Estimates, from a fitted model

Table. ML-estimated bulk modulus [GPa].
CsMnP$_{0.2}$As$_{0.8}$: 22.9
TeGeO$_4$: 40.0
MnTb$_{1.9}$Gd$_{0.1}$O$_4$: 145
Na₃MnH₅: 25.7
Bi$_6$O: 45.1
Rb4Hf3Se16: 21.6
As3H9WO15: 25.6
Ge(V$_3$S$_4$)$_2$: 99
Ni2Mo3C0.26N0.74: 342
Dy$_2$SrYb$_2$O$_7$: 139
Cr$_4$FeH$_6$: 131
Ir$_3$Se: 186
EuGdP$_6$O$_{18}$: 61
CeN0.25P0.75: 91
Ho$_2$Si$_4$P$_6$C: 75
Zn$_2$Fe$_4$Si$_4$H$_{10}$O$_{21}$ (space group C2/c, #15): 101
NiH$_2$MoO$_5$: 61
NaCdSr$_2$Cl$_7$: 28.8
CaH7Se3NC2O8: 23.9
Cs0.15Na0.85F: 41.4
Ir4B4.75Si0.25: 299
ZnNi$_5$Mo$_3$F$_{24}$: 49.0
LiBi$_2$Se$_2$ (space group P$\bar{3}$m1, #164): 38.4
NdFeAsO$_{0.9}$F$_{0.1}$: 96
Tl$_2$SeBr$_6$: 19.3
In6MoO12: 171
SrPtCl6 (space group R-3m): 19.2
SrCo4: 91
Cd2Si: 63
CsFe$_2$Cl$_7$: 16.4
HfWO$_4$: 226
NaNi0.3Sn1.7O4 (space group Pnma): 134